Y₄AlN₂ [#10] by ML-r2SCAN => interband contribution to ε2 at 1.5 eV 14
Sr₄Ir₃Ga [#25] by ML-r2SCAN => interband contribution to ε2 at 1.5 eV 14
BaMo11Zn [C2/m] by ML-r2SCAN => interband contribution to ε2 at 1.5 eV 39
Al₃Cu₄Ge₄Au₉ [#8] by ML-r2SCAN => interband contribution to ε2 at 1.5 eV 31
BaYSnO₄ [#107] by ML-r2SCAN+U => interband contribution to ε2 at 1.5 eV 0.59
YZn₂FePd [#127] by ML-r2SCAN => interband contribution to ε2 at 1.5 eV 26
ScCo₂Ga₃ [#191] by ML-r2SCAN => interband contribution to ε2 at 1.5 eV 22
AlIn₉CuAg₃ [#74] by ML-r2SCAN => interband contribution to ε2 at 1.5 eV 37
In₃Ga [#66] by ML-r2SCAN => interband contribution to ε2 at 1.5 eV 32
La₃NiZn₂ [#123] by ML-r2SCAN => interband contribution to ε2 at 1.5 eV 21
CaInAg₃ [#10] by ML-r2SCAN => interband contribution to ε2 at 1.5 eV 23
Sr4Zn8Co3Au6 [C2/m] by ML-r2SCAN => interband contribution to ε2 at 1.5 eV 26
CaIr6Sb4 [I-42m] by ML-r2SCAN => interband contribution to ε2 at 1.5 eV 18
NbIr₃B₂ [#191] by ML-r2SCAN => interband contribution to ε2 at 1.5 eV 23
LaPt₅Ga₂ [#71] by ML-r2SCAN => interband contribution to ε2 at 1.5 eV 27
Ca₂V₂Al₃ [#12] by ML-r2SCAN => interband contribution to ε2 at 1.5 eV 21